- amorphous Sb98Mg2 oxide: ML-HSE06 hybrid DFT (remark: a learned potential made the glass) predicted band gap including tail states 3.38 eV
- Ca$_4$Zn$_3$PdGe$_8$O$_{24}$ (P1): ML-HSE06 hybrid DFT predicted VBM–CBM gap 3.15 eV
- Rh$_2$ZrIn intermetallic (I4/mmm), (001) surface: ML-r2SCAN meta-GGA E$_{surf}$ 2.06 J/m2
- a-Ge$_{0.07}$Si$_{0.19}$Te$_{0.74}$: ML-r²SCAN+D3 (remark: a learned potential made the glass) predicted bandgap without tail states 1.13 eV
- calcium copper arsenide CaCu$_4$As$_3$ (P4/mmm), (102) surface: ML-RPBE adsorption energy of atomic hydrogen at the GGA-RPBE level 0.28 eV
- Tm$_2$SiO$_5$ (Cmc2$_1$), Tm and Si on each other's sites, charge: 0: ML-r2SCAN meta-GGA formation energy of a close antisite pair 4.21 eV
- In$_5$Ga$_6$Si$_2$Ge (P3m1): ML-r2SCAN meta-GGA predicted VBM–CBM gap 0.00 eV
- francium hafnium fluoride Fr$_2$HfF$_6$ (C2/c), (021) surface: ML-RPBE adsorption energy of atomic oxygen at the GGA-RPBE level 3.14 eV